# Learned estimates of DFT results for materials that may not exist (not simulated directly)

cubic Ni₄ScGe (F4̄3m), Ge vacancy (V_Ge) diffusion, path: the easiest; ML-r2SCAN on a learned potential's paths; migration barrier 1.10 eV
Bi2O3 (P21212), O migration by the vacancy mechanism, charge: -2, path: the easiest; ML-HSE06 on a learned potential's paths; migration barrier 0.58 eV